Machine-learning estimates, not calculations

| Crystal | Space group | System | Method | Remark | Result |
|---|---|---|---|---|---|
| BN | F-43m | C–Cl defect pair (C$_{\mathrm{N}}$–Cl$_{\mathrm{N}}$) | ML-HSE06 | - | pair binding energy (positive if bound) for C$_{\mathrm{N}}$′ + Cl$_{\mathrm{N}}^{×}$ -> (C$_{\mathrm{N}}$-Cl$_{\mathrm{N}}$)′ 0.41 eV |
| HfO$_2$ | Pca2$_1$ | Fe–H defect pair (Fe$_{\mathrm{i}}$–H$_{\mathrm{i}}$) | surrogate HSE06 | shallow levels aren't counted | (+2/+3) thermodynamic transition level above the valence band edge 2.55 eV |
| alpha-GaN | - | Y–Ga defect pair (Y$_{\mathrm{Ga}}$–Ga$_{\mathrm{i}}$) | surrogate HSE06 | - | pair binding energy (positive if bound) for Y$_{\mathrm{Ga}}^{×}$ + Ga$_{\mathrm{i}}^{•}$ -> (Y$_{\mathrm{Ga}}$-Ga$_{\mathrm{i}}$)$^{•}$ 0.36 eV |
| rhombohedral LaAlO$_3$ | R-3c | Ca–N defect pair (Ca$_{\mathrm{La}}$–N$_{\mathrm{O}}$) | estimated HSE06 | - | pair binding energy (positive if bound) for Ca$_{\mathrm{La}}^{×}$ + N$_{\mathrm{O}}^{••••}$ -> (Ca$_{\mathrm{La}}$-N$_{\mathrm{O}}$)$^{••••}$ 1.05 eV |
| ZrO2 | P21/c | Ti migration by the interstitial mechanism, monoclinic, charge 0 | surrogate r²SCAN | - | migration barrier 2.57 eV |
| sinoite (Si$_2$N$_2$O) | - | Al–Cu defect pair (Al$_{\mathrm{Si}}$–Cu$_{\mathrm{i}}$) | ML-HSE06 | - | pair binding energy (positive if bound) for E$_F$ at midgap 1.12 eV |
| beta-Ga2O3 | C2/m | interstitial Ga next to interstitial vanadium (V, which isn't a vacancy) | ML-estimated HSE06 | - | pair binding energy (positive if bound) for Ga$_{\mathrm{i}}^{••}$ + vanadium$_{\mathrm{i}}^{•}$ -> (Ga$_{\mathrm{i}}$-vanadium$_{\mathrm{i}}$)$^{•••}$ 0.31 eV |
| anatase TiO2 | I41/amd | Zr on Ti's site next to interstitial H | ML-predicted HSE06 | - | pair binding energy (positive if bound) for E$_F$ at the CBM -0.09 eV |
| Si | Fd-3m | B migration by the vacancy mechanism, diamond-cubic, on Si's site, paired with a vacancy of Si, charge +1 | ML-predicted r²SCAN | - | migration barrier 2.2 eV |
| 4H-SiC | P63mc | B on C's site next to interstitial Be | estimated HSE06 | - | pair binding energy (positive if bound) for B$_{\mathrm{C}}$′ + Be$_{\mathrm{i}}^{×}$ -> (B$_{\mathrm{C}}$-Be$_{\mathrm{i}}$)′ 0.4 eV |
| ordered Hf$_{0.5}$Zr$_{0.5}$O$_2$ | Pc | Al–Sr defect pair (Al$_{\mathrm{Hf}}$–Sr$_{\mathrm{Hf}}$), an ordered alloy | estimated HSE06 | shallow levels aren't counted | (−3/−1) thermodynamic transition level above the valence band edge 1.85 eV |
| wurtzite AlN | - | Mn–Al defect pair (Mn$_{\mathrm{Al}}$–Al$_{\mathrm{i}}$) | ML-predicted HSE06 | - | pair binding energy (positive if bound) for Mn$_{\mathrm{Al}}$′ + Al$_{\mathrm{i}}^{••}$ -> (Mn$_{\mathrm{Al}}$-Al$_{\mathrm{i}}$)$^{•}$ 2.68 eV |
| CuAu-I ordered In$_{0.5}$Ga$_{0.5}$As | P-4m2 | C–Re defect pair (C$_{\mathrm{Ga}}$–Re$_{\mathrm{Ga}}$), an ordered alloy | estimated HSE06 | - | pair binding energy (positive if bound) for C$_{\mathrm{Ga}}^{•}$ + Re$_{\mathrm{Ga}}^{•}$ -> (C$_{\mathrm{Ga}}$-Re$_{\mathrm{Ga}}$)$^{••}$ -0.13 eV |
| theta-Al2O3 | C2/m | Sr on Al's site next to Te on O's site | ML-estimated HSE06 | - | pair binding energy (positive if bound) for Sr$_{\mathrm{Al}}$′ + Te$_{\mathrm{O}}^{×}$ -> (Sr$_{\mathrm{Al}}$-Te$_{\mathrm{O}}$)′ 0.5 eV |
| GaAs | F-43m | diffusion of interstitial S, zinc-blende, 2- charge state | ML-r²SCAN | - | migration barrier 1.06 eV |
| HfSiO$_4$ | I4$_1$/amd | diffusion of the As$_{\mathrm{O}}$-V$_{\mathrm{O}}$ complex, zircon-type, 1- charge state | surrogate r²SCAN | - | migration barrier 4.02 eV |
| c-In$_2$O$_3$ | - | N–Nb defect pair (N$_{\mathrm{O}}$–Nb$_{\mathrm{In}}$) | estimated HSE06 | shallow levels aren't counted | (+5/+6) thermodynamic transition level above the valence band edge 0.42 eV |
| quartz (SiO$_2$) | P3$_2$21 | N–C defect pair (N$_{\mathrm{O}}$–C$_{\mathrm{i}}$) | ML-predicted HSE06 | shallow levels aren't counted | (−1/0) thermodynamic transition level above the valence band edge 5.53 eV |
| hexagonal La$_2$O$_3$ | - | Si–H defect pair (Si$_{\mathrm{La}}$–H$_{\mathrm{i}}$) | ML-HSE06 | - | pair binding energy (positive if bound) for Si$_{\mathrm{La}}^{•}$ + H$_{\mathrm{i}}$′ -> (Si$_{\mathrm{La}}$-H$_{\mathrm{i}}$)$^{×}$ 1.08 eV |
| rutile GeO$_2$ | P4$_2$/mnm | Mo–Zr defect pair (Mo$_{\mathrm{Ge}}$–Zr$_{\mathrm{Ge}}$) | ML-predicted HSE06 | - | pair binding energy (positive if bound) for E$_F$ at midgap 0.23 eV |
| tungstenite (WS$_2$) | P6$_3$/mmc | Ti–H defect pair (Ti$_{\mathrm{W}}$–H$_{\mathrm{i}}$) | ML-predicted HSE06 | - | pair binding energy (positive if bound) for Ti$_{\mathrm{W}}$′′ + H$_{\mathrm{i}}^{•}$ -> (Ti$_{\mathrm{W}}$-H$_{\mathrm{i}}$)′ 1.44 eV |
| CaF$_2$ | Fm-3m | Cr–Li defect pair (Cr$_{\mathrm{i}}$–Li$_{\mathrm{i}}$) | surrogate HSE06 | shallow levels aren't counted | (+3/+4) thermodynamic transition level above the valence band edge 1.71 eV |